Am$_{2}$MgO$_{3}$ (P$\bar{3}$m1) by ML-r2SCAN -> bulk resistivity at room temperature 62 μΩ cm
Ti$_{5}$Mn$_{4}$In (P4/mmm) by ML-r2SCAN -> bulk resistivity at room temperature 32.6 μΩ cm